# Output of a DFT surrogate for possibly hypothetical materials

[an ML model of a learned potential] a-Al2O3-MgO-Ta2O5-SiO2 (molar ratio 29.7:39.1:15.2:15.9): density = 4.29 g/cc
[an ML model of a learned potential] a-Se54S27Ga11Sb8: density = 4.01 g/cc
[an ML model of a learned potential] a-Al2O3-SiO2-TiO2 (molar ratio 35.1:52.7:12.2): density = 2.60 g/cc
[an ML model of a learned potential] a-Mg0.58Ga0.42O0.62N0.39: density = 3.57 g/cc
[an ML model of a learned potential] a-La2O3-SiO2-Y2O3 (molar ratio 37.9:57.1:5): density = 4.90 g/cc
[an ML model of a learned potential] a-Si67As33: density = 3.81 g/cc
[an ML model of a learned potential] a-Se42Ga34As17Ca7: density = 4.47 g/cc
[an ML model of a learned potential] a-Te77Sb16Si7: density = 5.66 g/cc
[an ML model of a learned potential] amorphous As13Sb5S65Se17: density = 2.94 g/cc
[an ML model of a learned potential] a-Se49As19Ge19Te13: density = 4.35 g/cc
[an ML model of a learned potential] amorphous Ta48Si46Y6 oxynitride with 20% N: density = 5.15 g/cc
[an ML model of a learned potential] a-Se55Ge35Si5Sb5: density = 4.48 g/cc
[an ML model of a learned potential] amorphous Si46Mg37Al17 oxide: density = 2.59 g/cc
[an ML model of a learned potential] amorphous Se oxynitride with 23% N: density = 3.78 g/cc
[an ML model of a learned potential] amorphous Al50Ge44La6 oxynitride with 10% N: density = 3.65 g/cc
[an ML model of a learned potential] amorphous Sb41Te38Se21: density = 5.75 g/cc
[an ML model of a learned potential] a-Si0.65Al0.21Ti0.14O1.57N0.21: density = 2.54 g/cc
[an ML model of a learned potential] amorphous Mg56Si44 oxide: density = 2.68 g/cc
[an ML model of a learned potential] a-La2O3-SiO2 (molar ratio 56.2:43.8): density = 5.39 g/cc
[an ML model of a learned potential] a-Si0.46Al0.29Ta0.25O1.03N0.63: density = 4.36 g/cc
[an ML model of a learned potential] Au66Sb29Ge5 amorphous alloy: density = 5.40 g/cc
[an ML model of a learned potential] a-La2O3-SiO2-TiO2 (molar ratio 49.3:43.3:7.5): density = 5.24 g/cc
[an ML model of a learned potential] a-Se43Te31Ge10Ga10As6: density = 4.78 g/cc
[an ML model of a learned potential] a-Mg0.58Ge0.3La0.12O0.77N0.4: density = 3.95 g/cc